Surrogate-model predictions (not calculations)

crystal; method; remark; result
LaPd5–Si(100) interface, with O segregation; ML-r2SCAN with HSE06 band edges; this method failed a lab check; n-SBH 0.58 eV
In0.125Al0.375Ga0.5As/InP heterojunction on Ga0.25Al0.75As(001); ML-HSE06 with spin–orbit coupling; this method failed a lab check; valence band lineup (first layer measured from the second layer) 0.15 eV